Estimated by a model fitted to DFT

According to ML-predicted r2SCAN+rVV10, the cubic CdS(100)/BaZnF4(010) interface has a work of interfacial separation of 0.49 J/m².

According to ML-predicted r2SCAN+rVV10, the Mo(110)/Bi2Al4O9(001) interface (remark: this method failed a lab check: work of separation) has a work of interfacial separation of 1.71 J/m².